These calculated values have been blurred a little, so none is exact.

Next is copper at an interstitial site paired with a zinc substitutional (Cuᵢ–Zn_Si) in Si (silicon), where approximate HSE06 puts the E_bind (E_F at the CBM, positive means attraction) at about 1.27 eV.
We consider F on O's site next to a vacancy of Si in Si2N2O (Cmc21) (remark: the host may rearrange around F_O–v_Si(+1); a lower state of v_Si(+1) may be missing; v_Si can rearrange into a lower defect), for which the approximate HSE06 E_bind (E_F at the VBM, positive means attraction) is 2.2 eV.
Within the approximate r2SCAN approximation, the E_bind (P_Si′′′ + Ti_Hf′′ -> (P_Si–Ti_Hf)′′′′′, positive means attraction) for P on Si's site next to Ti on Hf's site in HfSiO4 (I41/amd) (remark: P_Si–Ti_Hf(-5) may not be converged; some electrons of P_Si(-3) may be the host's own) takes the value about -0.6 eV.
With the approximate PBE0 functional, the E_bind (C_O•• + C_O•• -> (C_O–C_O)••••, positive means attraction) for C on O's site next to C on O's site in HfZrO4 (Pc, an ordered alloy) (remark: a level of C_O–C_O may be missing) works out to 4.02 eV.
Using approximate HSE06, we find that the E_bind (Al_Ge′ + N_Ge′ -> (Al_Ge–N_Ge)′′, positive means attraction) for a nitrogen substitutional paired with an aluminum substitutional (N_Ge–Al_Ge) in Ge (germanium) is about 0.7 eV.
When oxygen at an interstitial site paired with carbon at the nitrogen position (Oᵢ–C_N) in β-silicon nitride (remark: the host may rearrange around C_N–O_i(-3); the host may rearrange around O_i(-2)) is treated with approximate HSE06, the E_bind (E_F at the CBM, positive means attraction) is -0.8 eV.
Estimated E_bind (E_F at midgap, positive means attraction) for a selenium substitutional paired with a platinum substitutional (Se_Si–Pt_Si) in Si (silicon) (approximate HSE06): 1.0 eV.
The approximate HSE06 prediction for the E_bind (E_F at the CBM, positive means attraction) of potassium at an interstitial site paired with gallium at the silicon position (Kᵢ–Ga_Si) in alpha-quartz silica (remark: the host may rearrange around Ga_Si–K_i(-2); some electrons of Ga_Si–K_i(-2) may be the host's own; the host may rearrange around K_i(-1)) is 0.17 eV.
With exchange and correlation described by approximate HSE06, the E_bind (Si_Zr′ + V_O× -> (Si_Zr–V_O)′, positive means attraction) for an oxygen-site vacancy paired with silicon at the zirconium position (V_O–Si_Zr) in m-zirconia is 1.0 eV.
The approximate r2SCAN data give the E_bind (N_O′ + Ta_Zr× -> (N_O–Ta_Zr)′, positive means attraction) for tantalum at the zirconium position paired with nitrogen at the oxygen position (Ta_Zr–N_O) in monoclinic zirconia as 0.06 eV.
The entry for a silicon-site vacancy paired with carbon at the silicon position (V_Si–C_Si) in beta-silicon nitride (remark: C_Si–v_Si(-4) may not be converged; C_Si–v_Si can rearrange into a lower defect; v_Si(-4) may not be converged; v_Si can rearrange into a lower defect) records the approximate HSE06 E_bind (C_Si× + V_Si′′′′ -> (C_Si–V_Si)′′′′, positive means attraction) as 0.67 eV.
In the case of hydrogen at an interstitial site paired with silicon at the hafnium position (Hᵢ–Si_Hf) in baddeleyite-type hafnium oxide, the E_bind (Si_Hf× + Hᵢ′ -> (Si_Hf–Hᵢ)′, positive means attraction) from approximate HSE06 is 2.2 eV.
For the E_bind (Mg_Ga′ + V_Ga′′ -> (Mg_Ga–V_Ga)′′′, positive means attraction) of Mg on Ga's site next to a vacancy of Ga in wurtzite GaN (P63mc) (remark: Mg_Ga–v_Ga can rearrange into a lower defect), approximate r2SCAN yields about -0.7 eV.
The approximate r2SCAN prediction for the E_bind (Ga_As′ + Se_As• -> (Ga_As–Se_As)×, positive means attraction) of Ga on As's site next to Se on As's site in zinc-blende GaAs (F-43m) is 0.55 eV.
For the E_bind (Bi_Ge• + Sn_Ge× -> (Bi_Ge–Sn_Ge)•, positive means attraction) for Bi on Ge's site next to Sn on Ge's site in diamond-cubic Ge (Fd-3m), the approximate r2SCAN value is about 0.3 eV.
Within the approximate HSE06 approximation, the E_bind (E_F at the VBM, positive means attraction) for a tin-site vacancy paired with gallium at the tin position (V_Sn–Ga_Sn) in α-tin monoxide (P4/nmm) takes the value 0.96 eV.
Using approximate r2SCAN, we find that the E_bind (Oᵢ′′ + Oᵢ′ -> (Oᵢ–Oᵢ)′′′, positive means attraction) for interstitial oxygen paired with interstitial oxygen (Oᵢ–Oᵢ) in alpha-quartz silica (P3₂21) (remark: O_i–O_i(-3) is lower with its parts further apart; O_i–O_i(-3) may not be converged) is about -1.8 eV.
For a zirconium-site vacancy paired with titanium at the zirconium position (V_Zr–Ti_Zr) in monoclinic zirconia (remark: the host may rearrange around Ti_Zr–v_Zr(0); Ti_Zr–v_Zr can rearrange into a lower defect; the host may rearrange around Ti_Zr(+2); the host may rearrange around v_Zr(0); v_Zr can rearrange into a lower defect), we find the approximate HSE06 E_bind (Fermi level at the host's own trapped hole's level, positive means attraction) to be -0.46 eV.
